Estimates from a network trained on simulations for known or invented materials

crystal	space group	functional	plasma frequency [eV]
MgRu4Sc3	Im-3m	ML-DFT-r2SCAN	6.26
Cr6Si6Y	P6/mmm	ML-DFT-r2SCAN	2.38